Estimates, from a fitted model

Columns: ML-estimated coefficient of linear thermal expansion [10⁻⁶/K]; ML-estimated bulk modulus [GPa]
La3V3H4O14: 11.2 79
monoclinic nickel tungsten sulfide NiWS4 (C2/m): 12.1 50
titanium aluminum oxide Ti3Al4O12: 9.1 180
BeGeLi2O4: 11.0 100
ytterbium neodymium sulfide YbNdS3: 11.8 80
CrO11P3Te: 10.7 47
In6PbSe10: 13.1 34
INdO9P2: 14.5 59
Ca3Si0.25Ge0.75O: 14.7 67
B4BiCo3O12: 8.2 140
cubic Zn-Ni compound Zn0.9Ni1.1 (Pm-3m): 15.0 140
monoclinic B3ErO10Sr4 (Cm): 9.6 80
NiSnO3 (nickel stannate): 9.2 190
cubic B0.8272P0.0528V (Fm-3m): 7.7 260
Y3AlC2: 9.3 100
ScAlSe3: 10.8 36